# Properties predicted by machine learning for known or invented materials (not calculations)

When C9H8N2O7S (P-1) is calculated with ML-r2SCAN+rVV10, the effective mass of electrons is 7.1 m0. When KSnAsS4 (P21/m) is calculated with ML-r2SCAN+rVV10, the effective mass of electrons is 0.61 m0. We ran ML-DFT-r2SCAN on Rb5Na5Al2O8 (#61) and found that its effective mass of electrons is 0.43 m0. We ran ML-r2SCAN+U on Bi2FeO5 (Ama2) and found that its effective mass of electrons is 1.49 m0. We ran ML-r2SCAN+U on RbBaLuTeO6 (#216) and found that its effective mass of electrons is 0.40 m0. When BaCo(TeO3)2 (#15) is calculated with ML-r2SCAN+U, the effective mass of electrons is 3.3 m0. When Gd2MgPa2O9 (Pnnm) is calculated with ML-DFT-r2SCAN, the effective mass of electrons is 15.7 m0. When CsSnF5 (#74) is calculated with ML-DFT-r2SCAN, the effective mass of electrons is 0.72 m0. We ran ML-r2SCAN+rVV10 on CsTlPb4Br10 (#187) and found that its effective mass of electrons is 0.60 m0. When RbEuSbS4 (#1) is calculated with ML-r2SCAN+rVV10, the effective mass of electrons is 1.28 m0. When KCrGe2O6 (#15) is calculated with ML-r2SCAN+U, the effective mass of electrons is 2.32 m0. We ran ML-DFT-r2SCAN on Na3LiTi2O6 (#12) and found that its effective mass of electrons is 3.3 m0. We ran ML-r2SCAN+rVV10 on Cs3LaY2S6 (#12) and found that its effective mass of electrons is 0.53 m0. We ran ML-r2SCAN+rVV10 on B20H10O4 (#2) and found that its effective mass of electrons is 3.8 m0. We ran ML-DFT-r2SCAN on AgGaV2O7 (#2) and found that its effective mass of electrons is 5.0 m0. When KRbSeO3·2H2O (#1) is calculated with ML-DFT-r2SCAN, the effective mass of electrons is 1.29 m0.